Estimates, from a fitted model

# ML-estimated average volume per atom [Å³]; ML-estimated shear modulus [gigapascals]; ML-estimated formation enthalpy [eV/atom]; ML-estimated Debye temperature Θ_D [K]
Ho2S2Te: 27.7 27.6 -2.11 222
RbH2AuOF4: 14.45 8.0 -1.57 174
K6Tl2Sn3: 39.8 7.2 -0.30 144
LaH5Ti2VTe7 [P-1]: 22.1 17.3 -0.65 197
Cu7P4H2S2O22: 11.24 30.6 -1.60 396
Cs2SnGa: 41.8 7.3 -0.33 125
WO2.87F0.13: 13.58 67 -2.19 371
FeC12S5 [P21/c]: 18.28 8.6 0.33 256
SnAg2: 19.42 21.1 -0.03 190
Cs2Mn3Si12O18: 15.06 42.1 -2.56 466
Ga2Ge4Pb3S14: 23.6 18.5 -0.58 225
PNa7: 34.0 3.91 -0.15 200
CoCe2(SN)2: 16.86 52 -1.65 346
Mn0.15Cr2.85GeN: 11.66 80 -0.36 455
CrNi3Se2O4: 12.65 44.4 -1.20 352
BaHf3Cu2C2N8: 14.18 41.6 -0.90 318
C3Sb3H2AgO2: 17.16 8.3 -0.15 175
CsNa4Er2Cl11: 27.3 10.8 -2.40 209
Na2KBr5: 31.9 5.8 -1.49 148
NiCu2As2O8 [P2_1/c]: 11.33 44.7 -1.27 414
Cs2TaCuSe4 [Fddd]: 33.7 8.0 -1.10 130
As2O3Zn9: 15.46 29.1 -0.71 255
K3CrSi2O7: 14.43 35.7 -2.68 467
PrH3CSeO7: 11.50 19.6 -1.72 318